Machine-learning estimates (not calculations)

Task: estimate the ML-r²SCAN+rVV10 result for Hf3Pt2 in I4/mmm.
Answer: ε2^inter(0.75 eV) 44

Q: What does ML-r2SCAN give for Ge₆SiO₈ in P6₃mc, no. 186?
A: The Poisson's ratio (μ) is 0.25.